Estimated by a model fitted to DFT

ML-predicted HSE06 predicts that a nearest-neighbor pair of Ta substituting for Ga and a Se atom occupying an As site in zinc-blende GaAs [F-43m] (remark: shallow levels aren't counted) has a transition level above valence band (+3/+2) of 0.07 eV.

ML-HSE06 predicts that the Al_C-B_Si complex in 4H-SiC (remark: shallow levels aren't counted) has a transition level above valence band (-1/-2) of 2.52 eV.

ML-estimated HSE06 predicts that the Ge_Zr substitutional defect immediately neighbouring a single W atom replacing Zr in monoclinic ZrO2 (remark: shallow levels aren't counted) has a ε(-2/-3) above the valence band maximum of 5.12 eV.

ML-estimated HSE06 predicts that the B_Al-Ta_Al complex in α-Al2O3 [R-3c] (remark: shallow levels aren't counted) has a ε(+1/0) above the valence band maximum of 5.6 eV.